Predictions of a model fitted to DFT for possibly hypothetical materials

[ML-DFT-r2SCAN] GaSiAsO₅ (space group C2/c, No. 15), Si–As antisite pair, charge: 0: total energy change on exchanging the positions of two nearby atoms = 2.77 eV
[ML-r²SCAN with hybrid band edges] Sn₀.₆Si₀.₄O₂ on top of InAlAs₂ (remark: a learned potential made the glass; this method failed a lab check): conduction band offset ΔEc (positive if lower in InAlAs₂) = -0.30 eV
[ML-r²SCAN+rVV10] LaZr6In2Bi2Te6 (space group Pm): ħω_p = 2.25 eV
[ML-DD-RSH-CAM] NbOI2 (space group C2), Se on O's site (remark: further charges may be stable): (+/0) donor level above the valence band = 0.43 eV